Values estimated by a neural network for real and hypothetical materials (not first-principles results).

| crystal | symmetry | system | method | remark | result |
|---|---|---|---|---|---|
| FePS3 homobilayer | - | - | ML-r²SCAN+rVV10 | this method failed a lab check | W_sep 0.27 J/m^2 |
| (0001)-oriented Pd3Se4 surface | #166 | - | ML-RPBE | - | DFT-RPBE COOH adsorption energy 0.4 eV |
| Rh3Se8 on diamond(111) | - | - | ML-r²SCAN with HSE06 band edges | this method failed a lab check | electron injection barrier 3.9 eV |
| amorphous SiO2/HfO2 with a mixed-oxide dipole layer (75% Ag, 25% P) | - | - | ML-r²SCAN | a learned potential made the glass; this method failed a lab check; the HfO2 is largely crystalline | shift in threshold voltage -0.90 V |
| Zn2Co2Ge5As4Se4 | P3 | (0001) surface | ML-r²SCAN+rVV10 | - | surface energy σ 0.7 J/m^2 |
| CuNpCl5 | #15 | - | ML-r²SCAN+U+rVV10 | - | effective mass of electrons 11 m_0 |
| Ba6ZrO8 | #139 | zirconium-on-barium antisite (Zr_Ba) | ML-r²SCAN with HSE06 band edges | further charges may be stable | (+/0) level relative to the valence band maximum 3.8 eV |
| amorphous As7Ge15S62Se16 | - | - | an ML model of a learned potential | - | specific mass 2.7 g/cm^3 |
| terbium diantimonide (TbSb2) | #129 | - | ML-r²SCAN | - | shear elastic modulus 33 GPa |
| CuInSi2 | #139 | - | ML-r²SCAN | - | E_f 0.2 eV per atom |
| RbBaYH6 | #143 | - | ML-r²SCAN | - | hole mass 1.9 m_0 |
| stack with Ti oxide between amorphous SiO2 and amorphous HfO2 at a coverage of 10.9×10¹⁴ cations/cm² | - | - | ML-r²SCAN | a learned potential made the glass; this method failed a lab check; the HfO2 is largely crystalline | shift in threshold voltage -0.09 V |
| CaNb3O6 | #71 | - | ML-PBEsol+U | without LO-TO splitting | highest optical phonon frequency at Γ 686 cm⁻¹ |
| largely disordered Hf3Rh deposited on a-SiO2 | - | - | ML-r²SCAN | a learned potential made the glass | work of separation W_sep without relaxation 3.4 J/m^2 |
| Pd15In4As | #123 | - | ML-r²SCAN | - | plasma frequency 3.5 eV |
| cubic LaPt2(111) on a rhombohedral CrCl3(0001) substrate | - | - | ML-r²SCAN+rVV10 with HSE06 band edges | this method failed a lab check | electron injection barrier 0.9 eV |
| Y2MgSnO6 | P21/c | - | ML-r²SCAN | - | static dielectric constant 17 |
| tin (Sn) | #141 | Se as a dilute alloying solute | ML-r²SCAN | - | enthalpy of solution from the pure element -0.2 eV |
| Ag2Hg(NO3)4 | #2 | - | ML-r²SCAN | - | hole mass 7 m_0 |
| (0001)-oriented TlLuSe2 surface | #166 | - | ML-r²SCAN | - | ionization potential 4.0 eV |
| RbSiTe2 | #121 | Rb_Si–Si_Rb double antisite, charge: 0 | ML-r²SCAN | - | close anti-site pair energy 2.7 eV |
| Sr3VSn14Pd3Pt9 | P4mm | - | ML-r²SCAN | - | plasma frequency 3.2 eV |
| Ti3Ga/ZnSe(001) | - | - | ML-r²SCAN | - | areal energy density of the interface 0.0 J/m^2 |
| BaInBi2 | P4/mmm | - | ML-r²SCAN+rVV10 | - | E_f -0.6 eV per atom |